Rough figures, taken from calculations and perturbed at random.

Estimated metastable transition level below conduction band (-1/-2) for B on Be's site next to a vacancy of O in wurtzite BeO (P63mc) (remark: B_Be–v_O can rearrange into a lower defect) (approximate HSE06): 0.68 eV.
The approximate HSE06 value of the metastable transition level below conduction band (-1/-2) for Mg on B's site next to interstitial H in BN (F-43m) is about 2.14 eV.
If you need the metastable transition level below conduction band (-1/-2) for a N–Mg defect pair (NO–MgTi) in anatase TiO2 (I41/amd), approximate HSE06 gives 0.61 eV.
The approximate HSE06 metastable transition level below conduction band (0/-1) for a Si–N defect pair (SiSc–NO) in bixbyite Sc2O3 is 0.64 eV.
Note that the approximate HSE06 metastable transition level below conduction band (+2/+1) for a H–C defect pair (H_i–C_O) in monoclinic ZrO2 (P21/c) is about 2.6 eV.
For the metastable transition level below conduction band (-1/-2) for an O–B defect pair (OAs–BGa) in GaAs, the approximate HSE06 value is about 0.52 eV.
The metastable transition level below conduction band (-1/-2) obtained with approximate HSE06 for a cadmium divacancy (VCd–VCd) in CdTe (remark: v_Cd–v_Cd can rearrange into a lower defect) is about 0.89 eV.
In this work, the metastable transition level below conduction band (+2/+1) for a Te–Bi defect pair (TeSi–BiSi) in Si at the approximate HSE06 level is 1.44 eV.
The metastable transition level below conduction band (0/-1) obtained with approximate HSE06 for Ga on Zr's site next to Ga on Zr's site in monoclinic ZrO2 (P21/c) is 3.31 eV.
Question: For a La–La defect pair (LaZr–LaHf) in monoclinic ordered Hf0.5Zr0.5O2 (Pc, chemically ordered alloy), what is the metastable transition level below conduction band (-1/-2) in approximate HSE06? Answer: 4.8 eV.
The approximate HSE06 value of the metastable transition level below conduction band (+1/0) for an O–Hf defect pair (O_i–Hf_Y) in cubic Y2O3 (Ia-3) is 3.48 eV.
